At the ML-r2SCAN+rVV10 level, amorphous Ge44Te39Se17 (remark: a learned potential made the glass) shows a per-atom formation energy of 0.00 eV atom⁻¹.